The numbers that follow are not calculations or measurements: all are machine-learned estimates of what the specified method would give. Some random noise has been added.

Evaluating the work of adhesion (energy per area to part the interface into relaxed surfaces, leaving the impurity where the energy is lower) for Ag (111) in contact with N-ended Ta2N (-12-11) (ε-Fe2N structure) across an interface containing a sheet density of 1.4e15 nitrogen atoms per cm² (remark: not checked against measurements) with ML-r²SCAN gives 0.55 J m-2.
The ML-r²SCAN film-substrate work of separation (including relaxation, with the impurity remaining on the surface where it is more stable) for a film of CuAu (101) on LaAlO3 (10-10) (rhombohedral perovskite structure) with an amount of carbon equivalent to 0.17 ML at the interface (remark: not checked against measurements) is 0.5 J m-2.
For the relaxed work of separation of MgO (110) (rock salt structure) coated with Re (0001), with sulfur at a coverage of 0.62 ML at the boundary (remark: this method failed a lab check: a work of adhesion's change between two substrates), ML-r2SCAN+rVV10 yields about 0.8 J m-2.
Density functional theory with ML-r²SCAN puts the relaxed work of separation (impurity left on the energetically preferred surface) for Sn (100) in contact with Ta2O5 (100) (B-type pentoxide structure) across an interface containing 1.2e15 atoms/cm² of sulfur (remark: not checked against measurements) at 0.2 J m-2.
System: Ru (0001) on HfO2 (001) (baddeleyite structure) with chlorine at 5.1 atoms per nm² where the two meet (remark: not checked against measurements); functional: ML-r²SCAN; relaxed separation energy per unit area: 0.0 J m-2.
The value we adopt for the ML-r²SCAN interfacial work of separation (both surfaces relaxed, impurity retained by the one that binds it more strongly) of Ag (001) bonded to MoO2 (100) (tugarinovite structure) with an amount of hydrogen equivalent to 0.85 ML in between (remark: not checked against measurements) is 0.9 J m-2.
With the ML-r2SCAN+rVV10 functional, the interfacial work of separation for NbB (010) (CrB structure) coated with TiN (001), with 7.2e14 atoms/cm² of oxygen at the boundary (remark: this method has passed no lab check, and failed one on pairs that react) works out to 1.95 J m-2.
System: an interface holding 3.9 atoms/nm² of boron between CuAu (101) and Ru-ended RuSi (111) (caesium chloride structure) (remark: not checked against measurements); functional: ML-r²SCAN; work of separation (relaxed separated slabs minus the joined interface, per unit area, with the impurity on its preferred side): 2.5 J m-2.
The impurity-modified work of separation obtained with ML-r²SCAN for Pd (001) on In2O3 (110) (bixbyite structure) with a sheet density of 1.4e15 phosphorus atoms per cm² where the two meet (remark: not checked against measurements) is 1.02 J m-2.
Question: For the Au (111)/LiTaO3 (10-10) (lithium niobate structure) interface with 4.3e14 sulfur atoms per square centimetre (remark: not checked against measurements), what is the relaxed film-substrate work of separation in ML-r²SCAN? Answer: 0.13 J m-2.
When the interface between CuAu (101) and TaC (001) (rock salt structure) containing 1/4 ML of phosphorus (remark: this method has passed no lab check, and failed one on pairs that react) is treated with ML-r2SCAN+rVV10, the relaxed separation work is 1.6 J m-2.
ML-r2SCAN+rVV10 puts the work of separation (relaxed separated slabs minus the joined interface, per unit area, with the impurity on its preferred side) for O-ended PdCoO2 (0001) (delafossite structure) covered first with 4.5 boron atoms per square nanometre and then with Pt3Sn (111) (remark: this method has passed no lab check, and failed one on pairs that react) at 3.09 J m-2.
For the interface between Co (0001) and PdCoO2 (01-12) (delafossite structure) containing 7.3 atoms/nm² of hydrogen (remark: not checked against measurements), ML-r²SCAN gives the interfacial work of separation as about 2.0 J m-2.
